Estimated by a model fitted to DFT

Task: estimate the surrogate r2SCAN+rVV10 result for a film of Pbcn Rh2O3(010) on Ia-3 Dy2O3(110).
Answer: work of separation per unit area 1.9 J m-2

Task: estimate the surrogate r2SCAN+rVV10 result for a film of Pm-3m ThTe(100) on Fd-3m LuIr2(100).
Answer: work of separation per unit area 4.6 J m-2